Approximate values from a learned model (not first-principles results):

formula; space group; functional; CBM effective mass [m0]
BaHf(PO4)2; C2/c, #15; ML-DFT (r2SCAN); 2.21